ML-DFT-r2SCAN predicts that TaV2 on 3C-SiC(110) has a specific interfacial energy of 1.4 J m-2. ML-DFT-r2SCAN predicts that the Y₃Au₂/α-Ga₂O₃(0001) interface has a specific interfacial energy of -5.4 J m-2. ML-DFT-r2SCAN gives the Ti₂AlC/cadmium sulfide (0001) interface a specific interfacial energy of -1.7 J m-2. ML-DFT-r2SCAN gives the VCoSi/indium arsenide (001) interface a specific interfacial energy of 1.7 J m-2. ML-DFT-r2SCAN gives TiC on ZnTe(110) a specific interfacial energy of 0.8 J m-2. ML-DFT-r2SCAN predicts that the Pd₃Sn/InGaAs₂(001) interface has a specific interfacial energy of 0.6 J m-2. ML-DFT-r2SCAN predicts that the VCoSi/c-BN(110) interface has a specific interfacial energy of 4.3 J m-2. ML-DFT-r2SCAN predicts that the Mg₂Au/4H-SiC(000-1) interface has a specific interfacial energy of 1.7 J m-2. ML-DFT-r2SCAN predicts that the AuSn/aluminum antimonide (110) interface has a specific interfacial energy of 0.5 J m-2. ML-DFT-r2SCAN gives the rhodium dioxide/zinc oxide (10-10) interface a specific interfacial energy of 1.5 J m-2. ML-DFT-r2SCAN gives the Ti₃Au/gallium arsenide (001) interface a specific interfacial energy of 0.0 J m-2. ML-DFT-r2SCAN gives the IrGe/zinc selenide (001) interface a specific interfacial energy of 1.3 J m-2. ML-DFT-r2SCAN gives Pt2Ga3 on GaAs(001) a specific interfacial energy of 0.9 J m-2. ML-DFT-r2SCAN predicts that the trimolybdenum silicide/AlGaN₂(0001) interface has a specific interfacial energy of 1.8 J m-2. ML-DFT-r2SCAN gives the ZrRu₂/InAlAs₂(110) interface a specific interfacial energy of 0.5 J m-2. ML-DFT-r2SCAN gives the tungsten carbide/cadmium telluride (110) interface a specific interfacial energy of 2.6 J m-2. ML-DFT-r2SCAN predicts that the NbPtSi/4H-SiC(000-1) interface has a specific interfacial energy of 1.9 J m-2. ML-DFT-r2SCAN predicts that the ZrRh₃/gallium antimonide (110) interface has a specific interfacial energy of 0.2 J m-2. ML-DFT-r2SCAN gives Rh2Si on α-Ga2O3(0001) a specific interfacial energy of 1.4 J m-2. ML-DFT-r2SCAN gives the ZrGa/Ga₂AsSb(110) interface a specific interfacial energy of 0.4 J m-2. ML-DFT-r2SCAN predicts that Y2Au on InGaP2(001) has a specific interfacial energy of -1.8 J m-2. ML-DFT-r2SCAN gives the LaOs₂/silicon(110) interface a specific interfacial energy of -0.8 J m-2. ML-DFT-r2SCAN predicts that the ZrW₂/4H-SiC(000-1) interface has a specific interfacial energy of 0.7 J m-2. ML-DFT-r2SCAN gives Hf5Si3 on Si(111), with segregated F a specific interfacial energy of -0.2 J m-2. ML-DFT-r2SCAN gives the titanium aluminum carbide 312/boron arsenide (110) interface a specific interfacial energy of -0.8 J m-2. ML-DFT-r2SCAN gives the Sc₃CoC₄/3C-SiC(001) interface a specific interfacial energy of 1.7 J m-2. ML-DFT-r2SCAN predicts that the TiGa₃/beryllium telluride (001) interface has a specific interfacial energy of 1.0 J m-2. ML-DFT-r2SCAN gives the Zr₂Cu/β-Ga₂O₃(001) interface a specific interfacial energy of -3.8 J m-2. ML-DFT-r2SCAN gives the Pt₃Pb/gallium phosphide (001) interface a specific interfacial energy of -0.3 J m-2. ML-DFT-r2SCAN gives the YZn₃/aluminum nitride (0001) interface a specific interfacial energy of 1.5 J m-2. ML-DFT-r2SCAN predicts that the Au₃In/SiGe(110) interface has a specific interfacial energy of 0.5 J m-2. ML-DFT-r2SCAN predicts that the Zr₂Cu/6H-SiC(000-1) interface has a specific interfacial energy of 0.8 J m-2.